Surrogate-model predictions

## hexagonal gallium mononitride, tantalum substitutional on gallium neighboring manganese in an interstitial position (Ta(Ga)–Mn(i))
ML-predicted HSE06 results
binding energy (positive if they attract) (Ta_Ga(+2) + Mn_i(+2) → Ta_Ga–Mn_i(+4)): -1.62 eV

## m-zirconium(IV) oxide, boron substitutional on zirconium neighboring a nitrogen substitutional on oxygen (B(Zr)–N(O))
surrogate HSE06 results
binding energy (positive if they attract) (between neutral defects): 2.54 eV

## monoclinic hafnium(IV) oxide, aluminum substitutional on hafnium neighboring a silicon substitutional on oxygen (Al(Hf)–Si(O))
ML-predicted HSE06 results
binding energy (positive if they attract) (Al_Hf(-1) + Si_O(-1) → Al_Hf–Si_O(-2)): 0.94 eV

## bixbyite In2O3 (Ia-3), Be on In's site next to Sn on In's site
surrogate HSE06 results
binding energy (positive if they attract) (Fermi level at the host's own trapped hole's level): -0.59 eV

## 4H-carborundum, manganese in an interstitial position neighboring vanadium in an interstitial position
surrogate HSE06 results
remark: shallow levels aren't counted
transition level above valence band (+3/+2): 0.54 eV

## w-aluminium nitride, barium substitutional on aluminum neighboring a manganese substitutional on aluminum (Ba(Al)–Mn(Al))
estimated HSE06 results
binding energy (positive if they attract) (Ba_Al(0) + Mn_Al(0) → Ba_Al–Mn_Al(0)): 1.03 eV

## zinc-blende indium monophosphide (F-43m), arsenic substitutional on indium neighboring a boron substitutional on indium (As(In)–B(In))
ML-predicted HSE06 results
binding energy (positive if they attract) (As_In(0) + B_In(0) → As_In–B_In(0)): 0.13 eV

## alpha-aluminum(III) oxide, indium substitutional on aluminum neighboring a nitrogen substitutional on oxygen (In(Al)–N(O))
surrogate HSE06 results
binding energy (positive if they attract) (In_Al(0) + N_O(0) → In_Al–N_O(0)): 0.15 eV

## rutile SnO2 (P42/mnm), C on O's site next to Ge on Sn's site
ML-HSE06 results
remark: shallow levels aren't counted
transition level above valence band (+6/+4): 1 eV

## cubic gallium monoarsenide, lithium substitutional on gallium neighboring fluorine in an interstitial position (Li(Ga)–F(i))
surrogate HSE06 results
binding energy (positive if they attract) (between neutral defects): 1.41 eV

## alpha-quartz SiO2 (P3221), P on Si's site next to interstitial Li
estimated HSE06 results
remark: shallow levels aren't counted
transition level above valence band (+2/0): 4.31 eV

## zircon-type hafnium(IV) silicate (I4_1/amd), bismuth diffusing interstitially, 1- charge state
estimated r2SCAN results
migration barrier: 0.56 eV

## β-Ga2O3 (C2/m), Mo on Ga's site next to interstitial F
surrogate HSE06 results
binding energy (positive if they attract) (Mo_Ga(+2) + F_i(0) → Mo_Ga–F_i(+2)): 1.18 eV

## zinc-blende SiGe (F-43m), carbon substitutional on silicon neighboring a native germanium interstitial (C(Si)–Ge(i)), an ordered alloy
estimated HSE06 results
binding energy (positive if they attract) (Fermi level at mid-gap): 1.02 eV

## diamond cubic Si (Fd-3m), Pd on Si's site next to interstitial Cl
surrogate HSE06 results
remark: shallow levels aren't counted
transition level above valence band (+1/0): 0.58 eV

## h-BN (P63/mmc), Ag on B's site next to Li on B's site
ML-estimated HSE06 results
binding energy (positive if they attract) (Ag_B(0) + Li_B(+1) → Ag_B–Li_B(+1)): 2.67 eV